- Bi6MgO7(PO4)2 [C2]: ML-r2SCANh formation energy -1.84 eV per atom
- GeSi26C27 [F-43m]: ML-r2SCAN formation energy -0.29 eV per atom
- Zr4Co2C [Fd-3m]: ML-r2SCAN formation energy -0.40 eV per atom
- La3Si [Pm-3m]: ML-r2SCAN formation energy -0.38 eV per atom